Estimates, from a fitted model

# ML-estimated E_g [eV]; ML-estimated atomic volume [Å³]; ML-estimated thermal conductivity k [W/(m K)]
Cs2PbCl5.42Br0.58 [Fm-3m, no. 225]: 2.82, 32.4, 0.461
NbTeH6C2Cl5: 2.00, 17.48, 1.21
CsSbI3: 1.48, 45.6, 0.299
TmK2RbCl6: 6.67, 31.9, 1.05
CuIn0.93Ga0.07Te2: 1.01, 29.4, 3.65
Ge0.87Sn0.13Bi2S4: 1.03, 24.3, 0.71
Ni0.9Mg0.1O: 3.86, 9.19, 13.8
Ca0.14Sr0.86Be2P2: 1.55, 17.27, 5.2